At the ML-DFT (r2SCAN) level, La5ZrN4 in C2/m shows an electron-phonon resistivity at 300 K of 94 micro-ohm cm. According to ML-DFT (r2SCAN), SrPt2Al5 in Immm has an electron-phonon resistivity at 300 K of 13 micro-ohm cm. At the ML-DFT (PBEsol) level, BiGaTiS5 in P4mm shows an electron-phonon resistivity at 300 K of 80 micro-ohm cm. According to ML-DFT (r2SCAN), HfAu5 in P4/mmm has an electron-phonon resistivity at 300 K of 17 micro-ohm cm. According to ML-DFT (PBEsol), SrN2 in Fd-3m has an electron-phonon resistivity at 300 K of 54 micro-ohm cm. According to ML-DFT (r2SCAN), Y2Pd4Al5 in Fmmm has an electron-phonon resistivity at 300 K of 28 micro-ohm cm. According to ML-DFT (r2SCAN), TiMnC in P-62m has an electron-phonon resistivity at 300 K of 42 micro-ohm cm. At the ML-DFT (r2SCAN) level, La4P3Te in I4/mmm shows an electron-phonon resistivity at 300 K of 25 micro-ohm cm. At the ML-PBEsol with spin–orbit coupling level, Sr5Zn4In in P4/mmm shows an electron-phonon resistivity at 300 K of 30 micro-ohm cm. According to ML-DFT (r2SCAN), Zr3HfC3 in R-3m has an electron-phonon resistivity at 300 K of 27 micro-ohm cm. According to ML-DFT (r2SCAN), TeIr2 in Immm has an electron-phonon resistivity at 300 K of 33 micro-ohm cm. According to ML-DFT (r2SCAN), Pr3YSb4 in Immm has an electron-phonon resistivity at 300 K of 32 micro-ohm cm.